Values estimated by a neural network for real and hypothetical materials

## Bi1 Ta1 [Fm-3m, cubic]
ML-DFT (r2SCAN) results
wavelength (dip in reflectance): 492 nm

## B3 H11 Li1 N1 [Cc, monoclinic]
ML-r2SCAN+rVV10 and r2SCAN results
highest polar longitudinal frequency: 3208 cm-1

## LaNbO4(010)/Li2Te(111) heterojunction
ML-r2SCAN+rVV10 with HSE06 band edges results
conduction offset (film less substrate): -0.97 eV

## Pt3 Sc1 Si4 Y2 [P-4m2, tetragonal]
ML-DFT (r2SCAN) results
lowest plasmon: 17.4 eV

## Co1 Cu7 [C2/m, monoclinic]
ML-DFT (r2SCAN) results
least unscreened plasma energy over polarisations: 5.54 eV

## RuB3 [P21/m]
ML-DFT (r2SCAN) results
resistivity times mean free path: 21.8 ×10⁻¹⁶ Ω m²

## Zr18SnC17 [P-31m], neutral C vacancy, C-rich
ML-DFT (r2SCAN) results
unrelaxed formation energy: 1.47 eV

## Ti2MoTe4 [P21/m]
ML-DFT (r2SCAN) results
interband ε2 (1.25 eV): 13.5

## Dy2 Mn3 Pd7 [P-6m2, hexagonal]
ML-DFT (r2SCAN) results
remark: 4f moments left out
magnetisation: 0.009 T

## ordered Ba0.25Ca0.75HgMoP2 [I4mm, tetragonal]
ML-DFT (r2SCAN) results
unscreened plasma energy of free electrons: 2.65 eV

## La2 O1 Si2 Y2 [I4/mmm, tetragonal]
ML-DFT (r2SCAN) results
vibrational free energy (298 K): -22 meV/atom

## B6 Ru1 Yb2 [Pbam, orthorhombic]
ML-DFT (r2SCAN) results
states at the Fermi level: 0.680 per eV per atom